Surrogate-model predictions

Compound & Method & Remark & Result \\
\hline
Pt3Sn(111) on NaCl(110) (rock salt structure) & ML-estimated r2SCAN+rVV10 & this method failed a lab check: a work of adhesion's change between two substrates & work of separation (WoS) 0.5 J/m² \\
rhombohedral NiS(11$\bar{2}$0)/hexagonal GaS(0001) stack & ML-estimated r2SCAN+rVV10 & this method failed a lab check: work of separation & work of interfacial separation 0.28 J/m² \\
β-Mo$_2$N(001)/hexagonal Ho(0001) stack & ML-estimated r2SCAN+rVV10 & - & work of interfacial separation 3.49 J/m² \\
cubic CuBr(110)/cubic TiCoSb(110) stack & ML-estimated r2SCAN+rVV10 & - & work of interfacial separation 1.56 J/m² \\
B2 PrMg(110)/orthorhombic InS(010) stack & ML-estimated r2SCAN+rVV10 & this method failed a lab check: work of separation & work of interfacial separation 2.26 J/m² \\
Pm-3m TbHg(110) on Fd-3m NdPt2(100) & ML-estimated r2SCAN+rVV10 & - & work of interfacial separation 2.91 J/m² \\
orthorhombic Fe$_3$Al$_2$Si$_4$(010)/orthorhombic MoO$_3$(100) stack & ML-estimated r2SCAN+rVV10 & this method failed a lab check: work of separation & work of interfacial separation 2.03 J/m² \\
P63/mmc ScAl3C3(0001) on P63mc GaN(11-20) & ML-estimated r2SCAN+rVV10 & - & work of interfacial separation 2.09 J/m² \\
cubic SrMnO$_3$(111)/rhombohedral MgB$_9$N(0001) stack & ML-estimated r2SCAN+rVV10 & - & work of interfacial separation 3.13 J/m² \\
tetragonal InGaSb$_2$(001) [zincblende (100)]/tetragonal HgCdTe$_2$(001) [zincblende (100)] stack & ML-estimated r2SCAN+rVV10 & - & work of interfacial separation 0.62 J/m² \\
orthorhombic BiTi$_8$O$_7$(010)/hexagonal MoTe$_2$(0001) stack & ML-estimated r2SCAN+rVV10 & this method failed a lab check: work of separation & work of interfacial separation 0.67 J/m² \\
trigonal Ta$_2$C(10$\bar{1}$0)/cubic ScSe(100) stack & ML-estimated r2SCAN+rVV10 & - & work of interfacial separation 2.85 J/m² \\
monoclinic MoO$_2$(100)/CaCu5-type YCo$_5$(10$\bar{1}$0) stack & ML-estimated r2SCAN+rVV10 & - & work of interfacial separation 2.22 J/m² \\
B2 YAg(111)/α-V$_2$C(010) stack & ML-estimated r2SCAN+rVV10 & - & work of interfacial separation 3.11 J/m² \\
hexagonal Ti$_2$AlC(0001)/cubic InSb(111)B stack & ML-estimated r2SCAN+rVV10 & this method failed a lab check: work of separation & work of interfacial separation 3.2 J/m² \\
tetragonal PbClF(001)/hexagonal CaIn$_2$P$_2$(0001) stack & ML-estimated r2SCAN+rVV10 & - & work of interfacial separation 0.58 J/m² \\
fcc Au(100)/cubic Ag$_3$PO$_4$(110) stack & ML-estimated r2SCAN+rVV10 & this method failed a lab check: work of separation & work of interfacial separation 1.51 J/m² \\
Fm-3m Pb(111) on R-3m TlBiS2(0001) & ML-estimated r2SCAN+rVV10 & this method failed a lab check: work of separation & work of interfacial separation 0.36 J/m² \\
fcc Au(100)/orthorhombic CsCuO(010) stack & ML-estimated r2SCAN+rVV10 & this method failed a lab check: work of separation & work of interfacial separation 0.55 J/m² \\
cubic TiW(100) [bcc (100)]/monoclinic Ta$_2$Te$_3$(20$\bar{1}$) stack & ML-estimated r2SCAN+rVV10 & - & work of interfacial separation 1.68 J/m² \\
Fm-3m YP(100) on Cmc21 MoP2(010) & ML-estimated r2SCAN+rVV10 & - & work of interfacial separation 0.9 J/m² \\
cubic SrTiO$_3$(110)/rock-salt LiF(100) stack & ML-estimated r2SCAN+rVV10 & - & work of interfacial separation 0.4 J/m² \\
rhombohedral B$_6$P(10$\bar{1}$1)/zinc-blende AlSb(110) stack & ML-estimated r2SCAN+rVV10 & - & work of interfacial separation 1.9 J/m² \\
SiC(110) (zinc blende type) with a Cu(111) overlayer & ML-estimated r2SCAN+rVV10 & this method failed its lab check & work of separation (WoS) 2.83 J/m² \\
Im-3m K(110) on Pca21 ZrO2(110) & ML-estimated r2SCAN+rVV10 & this method failed a lab check: work of separation & work of interfacial separation 0.67 J/m² \\
Pm-3m Sr3SnO(100) on Fd-3m LaPt2(100) & ML-estimated r2SCAN+rVV10 & - & work of interfacial separation 1.7 J/m² \\
C15 YNi$_2$(110)/cubic V$_3$Sb(110) stack & ML-estimated r2SCAN+rVV10 & - & work of interfacial separation 5.49 J/m² \\
P4/mmm TiAl(101) on Fm-3m SnTe(110) & ML-estimated r2SCAN+rVV10 & this method failed a lab check: work of separation & work of interfacial separation 1.42 J/m² \\
CaCu5-type ThIr$_5$(11$\bar{2}$1)/tetragonal V$_5$Si$_3$(101) stack & ML-estimated r2SCAN+rVV10 & - & work of interfacial separation 5.82 J/m² \\
rhombohedral MoS$_2$(0001)/trigonal CaMg$_2$As$_2$(10$\bar{1}$1) stack & ML-estimated r2SCAN+rVV10 & - & work of interfacial separation 0.38 J/m² \\
tetragonal MoO$_2$(100)/hexagonal Ti$_2$InN(0001) stack & ML-estimated r2SCAN+rVV10 & - & work of interfacial separation 4.27 J/m² \\
marcasite-type CuSe$_2$(010)/orthorhombic FeP$_2$(010) stack & ML-estimated r2SCAN+rVV10 & this method failed a lab check: work of separation & work of interfacial separation 1.44 J/m² \\